A fitted model's guesses for real and hypothetical materials (not calculations).

| Crystal | Method | Remark | Predicted E_Tauc [eV] |
|---|---|---|---|
| amorphous scandium bismuth oxide (Bi/(Sc+Bi) = 0.17) | ML-r2SCAN with HSE06's shift | a learned potential made the glass; this method failed a lab check | 4.07 |
| amorphous Si0.67Al0.33Ox | ML-r2SCAN with HSE06's shift | a learned potential made the glass; this method failed a lab check | 6.58 |
| amorphous Nb0.68Al0.19P0.13Ox | ML-r2SCAN with HSE06's shift | a learned potential made the glass; this method failed a lab check | 4.30 |
| amorphous Te0.68Nb0.32Ox | ML-r2SCAN with HSE06's shift | a learned potential made the glass; this method failed a lab check | 3.58 |
| amorphous Si0.7P0.18Ge0.12Ox | ML-r2SCAN with HSE06's shift | a learned potential made the glass; this method failed a lab check | 6.27 |
| amorphous Al-Si-W-O-N (cation ratio Al:Si:W = 56:26:18, N/(N+O) = 0.9) | ML-r2SCAN with HSE06's shift | a learned potential made the glass; this method failed a lab check | 3.46 |
| amorphous Si93Li7 oxide | ML-r2SCAN with HSE06's shift | a learned potential made the glass; this method failed a lab check | 7.75 |
| amorphous Si-B-O-N (cation ratio Si:B = 78:22, N/(N+O) = 0.09) | ML-r2SCAN with HSE06's shift | a learned potential made the glass; this method failed a lab check | 6.62 |
| amorphous Zr-Hf-O-N (cation ratio Zr:Hf = 86:14, N/(N+O) = 0.4) | ML-r2SCAN with HSE06's shift | a learned potential made the glass; this method failed a lab check | 3.16 |
| amorphous Sn–Ge–Te–Se (12 at.% Sn, 36 at.% Ge, 11 at.% Te and 41 at.% Se) | ML-r2SCAN with HSE06's shift | a learned potential made the glass; this method failed a lab check | 0.75 |
| amorphous Ga–Ge–Sb–Se (15 at.% Ga, 6 at.% Ge, 4 at.% Sb and 75 at.% Se) | ML-r2SCAN with HSE06's shift | a learned potential made the glass; this method failed a lab check | 1.39 |
| amorphous Al41Si31La28 oxide | ML-r2SCAN with HSE06's shift | a learned potential made the glass; this method failed a lab check | 6.38 |